Estimates for ideal, clean interfaces

When I41/amd Sn(110) on P63mc InN(10-10) is calculated with ML-predicted r2SCAN+rVV10 (remark: this method failed a lab check: work of separation), the separation work is 1.58 J m⁻².
We ran ML-predicted r2SCAN+rVV10 on a Ti₅Te₄(110)/Ho₂O₂Se(01-11) stack (remark: this method failed a lab check: work of separation) and found that its separation work is 1.16 J m⁻².
We ran ML-predicted r2SCAN+rVV10 on a LaMg₂(111)/SrAl₄O₇(100) stack (remark: this method failed a lab check: work of separation) and found that its separation work is 1.17 J m⁻².
We ran ML-predicted r2SCAN+rVV10 on Cmcm InBr(010) on P42/mnm MgF2(100) and found that its separation work is 0.22 J m⁻².
When P6222 NbGe2(0001) on Fm-3m ZrO2(111) is calculated with ML-predicted r2SCAN+rVV10 (remark: this method failed a lab check: work of separation), the separation work is 1.35 J m⁻².
We ran ML-predicted r2SCAN+rVV10 on a CoSi₂(110)/Cu₃NbS₄(110) stack (remark: this method failed a lab check: work of separation) and found that its separation work is 1.24 J m⁻².
We ran ML-predicted r2SCAN+rVV10 on I41/amd TiO2(101) on R-3m NaN3(11-20) and found that its separation work is 0.58 J m⁻².
When a Pt₃Si(10-1)/MnGa(001) stack is calculated with ML-predicted r2SCAN+rVV10, the separation work is 4.04 J m⁻².
When a FePt(100)/Ag(111) stack is calculated with ML-predicted r2SCAN+rVV10, the separation work is 2.58 J m⁻².
We ran ML-predicted r2SCAN+rVV10 on a hexagonal Co(0001)/Ni₃Si(111) stack and found that its separation work is 4.82 J m⁻².
When Pm-3m TbHg(100) on Fm-3m Co(100) is calculated with ML-predicted r2SCAN+rVV10, the separation work is 3.46 J m⁻².
We ran ML-predicted r2SCAN+rVV10 on a NiSi(011)/hexagonal GaN(10-10) stack (remark: this method failed a lab check: work of separation) and found that its separation work is 2.88 J m⁻².
We ran ML-predicted r2SCAN+rVV10 on a MgIn₂S₄(100)/Ba₃GeO(010) stack and found that its separation work is 1.77 J m⁻².
We ran ML-predicted r2SCAN+rVV10 on a Ti₅Si₃(10-11)/TiRu(110) stack and found that its separation work is 4.06 J m⁻².
When P6/mmm SrAg5(10-10) on P3121 BaZnO2(10-10) is calculated with ML-predicted r2SCAN+rVV10 (remark: this method failed a lab check: work of separation), the separation work is 1.56 J m⁻².
We ran ML-predicted r2SCAN+rVV10 on a TiGa₃(001)/K₂O(111) stack (remark: this method failed a lab check: work of separation) and found that its separation work is 0.46 J m⁻².
We ran ML-predicted r2SCAN+rVV10 on a Rb₂S(111)/OsSi(110) stack and found that its separation work is 0.82 J m⁻².
We ran ML-predicted r2SCAN+rVV10 on a LaMg(110)/ScRh₃(100) stack and found that its separation work is 3.94 J m⁻².
When a Pt₂Si₃(0001)/BaPd(111) stack is calculated with ML-predicted r2SCAN+rVV10, the separation work is 1.99 J m⁻².
When Fm-3m Ir(100) on Fm-3m NiSi2(111) is calculated with ML-predicted r2SCAN+rVV10, the separation work is 4.75 J m⁻².
We ran ML-predicted r2SCAN+rVV10 on a HoRh(111)/NbRh₃(111) stack and found that its separation work is 3.76 J m⁻².
When a Ni₃P(100)/CoSi₂(110) stack is calculated with ML-predicted r2SCAN+rVV10, the separation work is 3.39 J m⁻².
When a PtGe(001)/LaZn(110) stack is calculated with ML-predicted r2SCAN+rVV10, the separation work is 2.51 J m⁻².
We ran ML-predicted r2SCAN+rVV10 on a TeO₂(110)/BaCl₂(001) stack and found that its separation work is 0.55 J m⁻².